A fitted model's guesses (not first-principles results).

Compound, Symmetry, Method, Remark, Result
Pb(111) on ZnTiO3(10−14) (ilmenite structure), -, ML-r2SCAN+rVV10 with HSE06 band edges, -, Ec − EF at the interface 0.94 eV
film of Ag3Lu on a-Al2O3, -, ML-DFT-r2SCAN, a learned potential made the glass, unrelaxed work of separation 1.70 J/m²
Tb(10-11) on CdSnP2(110), -, ML-r2SCAN+rVV10 with HSE06 band edges, this method failed a lab check; 4f levels left out, Ec − EF at the interface 0.23 eV
trigonal B3PSe2, P3m1, ML-r2SCAN+rVV10, -, shear modulus G 54 GPa